Properties predicted by machine learning for possibly hypothetical materials (not calculations).

- CuAuSb₃(101̄1) surface (space group P6̄c2, #188): ML-DFT-r2SCAN adsorption energy of H₂O calculated with the r²SCAN functional -0.25 eV
- BaSrAs₃ (space group Pnna, #52): ML-r²SCAN+rVV10 formation energy -1.07 eV atom⁻¹
- Ca2BiTaO6 (space group C2/m), (31-1) surface, from the bulk band edges: ML-DFT-r2SCAN valence band maximum below the vacuum level 5.44 eV
- W3Pt (space group R-3c), (01-12) surface: ML-DFT-r2SCAN surface energy γ 3.02 J m-2
- Zr₆MnAs₂ (space group P6̄2m, #189): ML-DFT-r2SCAN estimated Eg 0.00 eV
- ordered Mg₀.₅Cd₀.₅Te₀.₅Se₀.₅ (space group R3m, #160): ML-HSEsol estimated Eg 1.77 eV
- AgHg₂GaSe₄ (space group I4̄2m, #121): ML-DFT-r2SCAN electronic part of the relative permittivity (εel) 10.7
- Ir₂Ga₂Ge (space group Pbcn, #60): ML-DFT-r2SCAN electron-phonon resistivity at 300 K 38.8 micro-ohm cm